- GeMoO5 in C2/m: ML-r2SCAN meta-GGA r2SCAN-BTE orientationally averaged lattice thermal conductivity at 300 K in the isotopically pure limit 9.2 W/m-K
- Ag1 Fe1 S2 in No. 122, T/K = 300: ML-r2SCAN meta-GGA phonon thermal conductivity of the isotopically pure crystal 1.24 W/m-K
- C6H6N10O10 in No. 14, T/K = 300: ML-r2SCAN meta-GGA phonon thermal conductivity of the isotopically pure crystal 1.60 W/m-K
- Sn2SiS4 in P21/c, at 300 K: ML-r2SCAN+rVV10 phonon thermal conductivity of the isotopically pure crystal 0.76 W/m-K
- Mo4 O15 Y2 in No. 14, T/K = 300: ML-r2SCAN meta-GGA phonon thermal conductivity of the isotopically pure crystal 1.09 W/m-K
- F3 La5 O2 S2 Te3 in No. 15, T/K = 300: ML-r2SCAN meta-GGA phonon thermal conductivity of the isotopically pure crystal 1.98 W/m-K
- K4 Li2 O1 Se2 in No. 5, T/K = 300: ML-r2SCAN+rVV10 phonon thermal conductivity of the isotopically pure crystal 1.07 W/m-K
- Sb4SiS8 in Pmc21, at 300 K: ML-r2SCAN+rVV10 phonon thermal conductivity of the isotopically pure crystal 0.93 W/m-K
- SrGa2Ge3P2 in P-1, at 300 K: ML-r2SCAN meta-GGA phonon thermal conductivity of the isotopically pure crystal 5.5 W/m-K
- Ni1 O6 Si1 W1 in No. 2, T/K = 300: ML-r2SCAN+U phonon thermal conductivity of the isotopically pure crystal 7.7 W/m-K
- Cs1 La1 S2 in No. 166, T/K = 300: ML-r2SCAN+rVV10 phonon thermal conductivity of the isotopically pure crystal 3.06 W/m-K
- Na3Li3Sc2F12 in Ia-3d, at 300 K: ML-r2SCAN meta-GGA phonon thermal conductivity of the isotopically pure crystal 1.39 W/m-K